Machine-learning estimates, not calculations

At the ML-predicted r2SCAN+rVV10 level, orthorhombic FeAl3Si2(001) on a monoclinic TiO(20-1) substrate shows a work of separation of 2.08 J/m². According to ML-predicted r2SCAN+rVV10, monoclinic CuAl(001) on a cubic AgBr(100) substrate (remark: this method failed a lab check: work of separation) has a work of separation of 1.35 J/m².